formula  functional  remark  ideal work of separation [J/m^2]
two-layer Ba(OH)2(H2O)  ML-r2SCAN+rVV10  this method failed a lab check  0.58
two-layer RhOCl  ML-r2SCAN+rVV10  this method failed a lab check  0.26
two-layer ScHI  ML-r2SCAN+rVV10  this method failed a lab check  0.25
two-layer FeCl2  ML-r2SCAN+rVV10  this method failed a lab check  0.21
two-layer MnSb2F12  ML-r2SCAN+rVV10  this method failed a lab check  0.28
two-layer Ta2GeS7  ML-r2SCAN+rVV10  this method failed a lab check  0.30
two-layer TlSiTe3  ML-r2SCAN+rVV10  this method failed a lab check  0.31
two-layer Nb3TeI7  ML-r2SCAN+rVV10  this method failed a lab check  0.26
bilayer AlGeTe  ML-r2SCAN+rVV10  this method failed a lab check  0.24
two-layer ZrTeSe  ML-r2SCAN+rVV10  this method failed a lab check  0.29
two-layer BiBr3  ML-r2SCAN+rVV10  this method failed a lab check  0.18
two-layer LaBr3  ML-r2SCAN+rVV10  this method failed a lab check  0.29